ML-r2SCAN meta-GGA gives Ba4Ca5La10Sr [P4/mmm, No. 123] a formation energy of 0.04 eV/atom. ML-r2SCAN meta-GGA predicts that the (102) surface plane of O4SiTi4 [I4/mcm, No. 140] has a γ_surf of 1.31 J/m2. ML-r2SCAN meta-GGA predicts that VNb on amorphous HfO2 (remark: a learned potential made the glass) has an unrelaxed W_sep of 3.34 J/m2. ML-HSE06 + SOC predicts that In0.125Ga0.875As/Al0.3125Ga0.6875P0.125Sb0.875 on In0.9375Al0.0625As(001) (remark: this method failed a lab check) has a valence band discontinuity ΔE_v (positive if higher in In0.125Ga0.875As) of -0.11 eV.